Crystal	Space group	Case	Functional	Result
cubic Nb6AlSn	#200	(111) slab	ML-DFT-PBEsol	surface formation energy 2.14 J/m^2
monoclinic CaC2O5	#15	(110) slab, from the bulk band edges	ML-hybrid DFT (HSE06)	ionization potential (IP) 8.54 eV